However they are worded, all statements below give machine-learned estimates of the named method's results, not calculations or measurements. Some random noise has been added.

In the case of one Ca atom in place of a host Ge atom and the B_i defect on neighbouring sites in germanium, the neutral-pair binding energy (positive when the pair is more stable than its separate neutral parts) from surrogate HSE06 is 3.5 eV.
The pairwise binding energy that surrogate HSE06 assigns to substitutional Si on the Ge site with one Br atom in place of a host Ge atom as its nearest neighbour in Ge (Fd-3m) (remark: all defects neutral) is 0.51 eV.
Estimated interstitial binding energy (relative to the existing neutral cluster and a distant neutral interstitial, positive if bound) for one W atom in an interstitial position bound to the dopant-decorated vacancy Bi4V in silicon (surrogate HSE06): 0.35 eV.
Using surrogate HSE06, we find that the trap binding energy (last interstitial only, all species neutral, positive if trapped) for the Au_i defect bound to a single C4V defect in Si (Fd-3m) is about 4.4 eV.
The surrogate HSE06 pairwise binding energy for one Pd atom in place of a host Ge atom as a nearest neighbour of Li substituting for Ge in SiGe, ordered as zinc blende (the real alloy is random) (remark: all defects neutral) is 0.4 eV.
The predicted neutral-interstitial binding energy for a single Sb4V defect in silicon after capturing the Fe_i defect, using surrogate HSE06, is about 1.33 eV.
For an extra vanadium atom between lattice sites bound to a vacant site bordered by three C in substitutional positions in germanium, the interstitial binding energy (relative to the existing neutral cluster and a distant neutral interstitial, positive if bound) at the surrogate HSE06 level of theory is 4.87 eV.
In the surrogate HSE06 description of substitutional Sb with one Li atom in place of a host Ge atom as its nearest neighbour in germanium, the defect-pair binding energy (all species neutral, positive for attraction) is 1.6 eV.
In the case of Ge (Fd-3m) containing an interstitial Ta atom and a monovacancy as nearest neighbours, the binding energy (energy released when two neutral defects form a neutral pair) from surrogate HSE06 is about 3.0 eV.
[surrogate HSE06] The binding energy (cost of moving the two defects far apart, all species neutral) for Br at a site normally held by Si as a nearest neighbour of Al occupying one Ge site in SiGe (F-43m) is 1.99 eV.
The value we adopt for the surrogate HSE06 overall cluster binding energy (all species neutral, positive when more stable than the fully separated parts) of a vacant site bordered by one Ga and one B in substitutional positions in Ge (Fd-3m) is 0.27 eV.
Entry for silicon containing Cr at an interstitial site attached to a vacancy with three Zn on neighbouring lattice sites: surrogate HSE06 trapping energy (energy released when the neutral cluster binds one more neutral interstitial) = 2.1 eV.
Our surrogate HSE06 estimate of the stepwise interstitial binding energy for the defect in silicon made by adding the Nb_i defect to a single CV defect (remark: all defects neutral) is about 3.9 eV.
Density functional theory with surrogate HSE06 puts the binding energy for the 1NN complex of a single Fe interstitial with an extra Al atom between lattice sites in germanium (remark: all defects neutral) at 1.6 eV.
Based on surrogate HSE06, the binding energy (cost of moving the two defects far apart, all species neutral) for one Zr atom in place of a host Si atom directly beside substitutional Sb on the Si site in SiGe, ordered as zinc blende (the real alloy is random) is estimated at 0.4 eV.
System: the Cu interstitial next to the H-on-Ge substitution in SiGe, ordered as zinc blende (the real alloy is random); functional: surrogate HSE06; binding energy (separated minus paired, all defects neutral): 2.9 eV.
The predicted incremental binding energy (separate cluster and interstitial minus the combined complex, all neutral) for an interstitial Li atom added to a vacancy decorated with one Sn on adjacent substitutional sites in germanium, using surrogate HSE06, is 1.2 eV.
